# Surrogate-model predictions for real and hypothetical materials

| Crystal | Symmetry | Functional | Resistivity times mean free path along worst axis [×10⁻¹⁶ Ω m²] |
|---|---|---|---|
| ScSe | Cmmm | ML-r2SCAN | 19.1 |
| Sc$_{4}$AlBr$_{3}$Cl$_{2}$ | C2/m, no. 12 | ML-r2SCAN | 206 |
| Ca2Zn3Ga | Fmmm | ML-r2SCAN | 16.4 |
| Ti2CuIn2 | P1 | ML-r2SCAN | 54 |
| LaY$_{3}$As$_{4}$ | P4/mmm, no. 123 | ML-r2SCAN | 214 |
| Y$_{8}$As$_{3}$OSe$_{4}$ | R-3m, no. 166 | ML-r2SCAN | 30.3 |
| SrPd$_{4}$FeAl$_{2}$ | R-3m, no. 166 | ML-r2SCAN | 43.3 |
| La7Tl2CoBi2Sb | P4/nmm | ML-r²SCAN+rVV10 | 81 |
| Hf5Ge3 | I4/mcm | ML-r2SCAN | 27.4 |
| Hf$_{3}$AlFe$_{12}$Sn$_{2}$ | P4$_{2}$/mmc, no. 131 | ML-r2SCAN | 29.9 |
| La$_{2}$Ni$_{3}$GeTi$_{4}$ | P-4m2, no. 115 | ML-r2SCAN | 42.0 |
| La$_{2}$Au$_{3}$InGe$_{4}$ | P-4m2, no. 115 | ML-r2SCAN | 71 |
| LaMg2AuSn | Cmcm | ML-r2SCAN | 36.6 |
| Sr$_{5}$AuO | C2/c, no. 15 | ML-r2SCAN | 56 |
| Sr$_{4}$Zn$_{2}$CN | P-3m1, no. 164 | ML-r2SCAN | 94 |
| ZnMn2Rh3 | Pmmm | ML-r2SCAN | 19.0 |